Machine-learning estimates, not calculations

1. Si, defect pair of an interstitial vanadium atom and an interstitial fluorine atom: estimated HSE06 binding energy of the complex ((F_i-vanadium_i)^{••} from F_i^{•} + vanadium_i^{•}, positive means attraction) 0.42 eV
2. GaN, chlorine–manganese defect pair (Cl_i–Mn_Ga): estimated HSE06 binding energy of the complex ((Mn_Ga-Cl_i)^{•} from Mn_Ga^{×} + Cl_i^{•}, positive means attraction) 1 eV
3. 3C-SiC, germanium–germanium defect pair (Ge_Si–Ge_Si): estimated HSE06 binding energy of the complex (Fermi level at the valence band maximum, positive means attraction) -0.06 eV
4. monoclinic ordered Hf0.5Zr0.5O2 (No. 7), lanthanum–iodine defect pair (La_Zr–I_O), chemically ordered alloy: ML-predicted HSE06 binding energy of the complex ((I_O-La_Zr)^{••••••} from I_O^{•••••} + La_Zr^{•}, positive means attraction) 1.26 eV
5. Ge, oxygen–silver defect pair (O_Ge–Ag_Ge): ML-predicted HSE06 binding energy of the complex ((Ag_Ge-O_Ge)^{•} from Ag_Ge^{×} + O_Ge^{•}, positive means attraction) 2 eV
6. 2H-WS2 (No. 194), lithium–aluminum defect pair (Li_i–Al_W): ML-estimated HSE06 binding energy of the complex ((Al_W-Li_i)′ from Al_W′′ + Li_i^{•}, positive means attraction) 1.05 eV
7. theta-Al2O3 (C2/m), O on Al's site next to Sn on Al's site: ML-HSE06 binding energy of the complex ((O_Al-Sn_Al)^{••} from O_Al^{•} + Sn_Al^{•}, positive means attraction) -0.18 eV
8. monoclinic HfO2 (P21/c), vacancy of O next to interstitial Be: surrogate HSE06 binding energy of the complex (Fermi level at the host's own trapped hole's level, positive means attraction) -0.74 eV